| formula | method | remark | formation energy [eV/atom] |
|---|---|---|---|
| amorphous Fe43Co25Zr20Nb12 | ML-r²SCAN | a learned potential made the glass | 0.0 |